Machine-learning estimates, not calculations

beta-Ga2O3 [C2/m], Y on the Ga sublattice paired with Br occupying one O site at nearest-neighbour distance | ML-HSE06 | binding energy at E_F = mid-gap -0.15 eV
zinc-blende CdTe, Sn(i) [+4] | ML-estimated r2SCAN | migration barrier 1.3 eV
α-Al2O3, nearest-neighbour configuration of interstitial C and an interstitial H atom | ML-predicted HSE06 | complex binding energy with E_F at the conduction band's bottom 0.21 eV
3C-SiC, complex of the Ni_i defect and H at an interstitial site at nearest-neighbour separation | surrogate HSE06 | binding energy (positive if they attract) (H_i(-1) + Ni_i(0) → H_i–Ni_i(-1)) 0.49 eV
alpha-SnO [P4/nmm], complex of Be substituting for Sn and a single W atom replacing Sn at nearest-neighbour separation | ML-HSE06 | binding energy at E_F = mid-gap 0.66 eV
wurtzite AlN [P63mc], nearest-neighbour configuration of the Co_i defect and the I_N substitutional defect | surrogate HSE06 | fixed-charge binding energy (q = +1) 0.94 eV
zinc-blende ZnTe, vacant Zn site beside Ca substituting for Zn | ML-predicted HSE06 (remark: shallow levels aren't counted) | transition level for 0/-1 relative to the VBM 0.4 eV
bixbyite Y2O3, Pt atom at an interstitial site, q = +4 | ML-estimated r2SCAN | migration barrier 2 eV